Estimates, from a fitted model

Each compound, then its ML-estimated optical dielectric constant
FeTlK₆Se₅: 4.1
Sn₂Sc₂SmP₃O₆: 6.8
Bi₀.₂Nd₀.₈TaO₄: 4.8
Zn₃Na₂Te₄O₁₂: 3.6
WS₀.₁₅Cl₄O₀.₈₅: 4.4
VNi₂S₄: 11
CaBe2Sb2 (space group P-3m1): 11
ScMg₃P₃: 9
NiV₂S₅: 18
Mo₆Mn₃O₁₁: 5.3
CuK₂S₂O₆: 2.7
PrH₃Se₃: 5.6
Sr₃CaMnO₅.₇₅Se₀.₂₅: 3.8
W₃Sc₂S₉: 10
BIO₃: 3.8
WRuBaO₆: 5.0